Estimates, from a fitted model

# ML-estimated linear thermal expansion coefficient [×10⁻⁶ K⁻¹]; ML-estimated energy of formation [eV atom⁻¹]
KEr(WO4)2 = 10.1 -2.71
Hf0.06Ti0.94C0.93 = 8.1 -0.97
Ge0.6C0.4 = 4.6 0.19
NaY2CrSi2Se9 = 13.0 -1.20
CLi4 = 25.5 -0.04
Cu2NC = 17.4 0.34
KTlO2 = 16.1 -1.21
BiCO3F = 18.2 -1.67
Sr2LaTaO6 = 8.5 -3.43
Cu14Ge5O24 = 8.5 -1.18
Zr0.95Sc0.05C0.82 = 6.8 -1.03
RbLi2InSe2S = 21.5 -1.23
Si6Ge = 3.3 -0.05